tetragonal Ti$_2$MnIr$_5$B$_2$ (titanium manganese iridium boride) in P4/mbm by ML-DFT-r2SCAN → longitudinal wave velocity 5.53 km s⁻¹
tetragonal Nb$_4$Bi$_3$ intermetallic in I4/mmm by ML-DFT-r2SCAN → longitudinal wave velocity 3.10 km s⁻¹
tetragonal YTiSn$_4$Pt$_2$ intermetallic in I-4 by ML-DFT-r2SCAN → longitudinal wave velocity 3.94 km s⁻¹
trigonal Sc$_3$V$_6$Bi$_3$Se$_{16}$O$_8$ in P-3m1 by ML-DFT-r2SCAN → longitudinal wave velocity 3.54 km s⁻¹